Estimates, from a fitted model

Columns: ML-estimated Debye temperature θ_D [K]; ML-estimated modulus of rigidity [gigapascals]; ML-estimated average atomic volume [Å³]; ML-estimated volume modulus [gigapascals]
Nb20.35Ta0.05Ru5.7Ge3.9: 410 99 16.61 223
KCo2: 230 17.1 20.0 49.0
Mo4Ga20.48S0.52: 270 49.2 17.83 86
La0.14Co4P0.04Sb11.64: 310 62 23.0 96
Ca2FePO6: 590 69 11.17 146
Si2Pd: 350 46.9 15.36 139
Zn0.4Mg0.6O: 690 99 9.63 160
K4Al3B3C4Pt2: 350 41.8 17.09 71
MnGa2: 380 60 15.93 79
Ta3CoS6: 310 61 17.09 96
Nb0.39Mn2.61: 430 79 13.06 127
SrSi5: 450 46.8 19.83 80
Ag1.9Na0.1HgI4: 82 4.84 36.9 13.2
RbTiCuTe3: 160 15.5 28.8 28.7
LaFePO0.96F0.04: 360 52 16.80 98
CeTlCu4: 250 37.7 16.64 97
TaPt0.246Fe0.984Te3: 180 20.8 24.5 38.2
SnAuI: 120 12.0 30.1 28.5
Mn3.05Pb0.95: 240 36.6 16.78 59
GdZnP3: 350 48.0 19.64 79
TmMgIr: 220 36.7 20.0 104
CaCu2As2: 280 31.0 17.78 74
RuSSb: 420 92 18.11 129
Ni7Se8: 290 34.2 15.91 95
Ba0.85Ru0.04Ir3.96As12: 310 72 18.99 137
Pr9Al5Ru4 (I4/mmm, #139): 190 21.3 24.2 64
CeMn2Sb2: 220 27.6 25.2 49.3
SrMg2Bi2: 230 24.6 31.6 36.5
Al0.85Sn0.15: 340 25.9 18.48 71
TaAs9: 280 40.1 20.8 56
Ba3MgAg4Sb4: 220 28.8 28.5 44.7
EuSmAs2O8: 390 47.6 13.43 117